Surrogate-model predictions

formula; theory; remark; work of separation [J/m2]
cubic MgAg(111) on a tetragonal MoSi2(110) substrate; ML-predicted r2SCAN+rVV10; -; 2.43
brookite-type TiO2(001)/Zn(0001) interface; ML-predicted r2SCAN+rVV10; this method failed a lab check: a work of adhesion's change between two substrates; 0.68
I4/mmm TiAl3(001) on Pm-3m LaMg(110); ML-predicted r2SCAN+rVV10; -; 2.45
cubic YH2(111) on a cubic LiTl(111) substrate; ML-predicted r2SCAN+rVV10; -; 1.09
cubic Cs2PtCl6(110) on a cubic K2PtCl6(110) substrate; ML-predicted r2SCAN+rVV10; -; 0.3
Fm-3m Pb(111) on Cmcm ScGe2(010); ML-predicted r2SCAN+rVV10; -; 1.35
Ni2Si(101)/Cu(001) interface; ML-predicted r2SCAN+rVV10; this method has passed no lab check, and failed one on pairs that react; 3.42
cubic ErAs(100) on a hexagonal Re(10-10) substrate; ML-predicted r2SCAN+rVV10; -; 2.77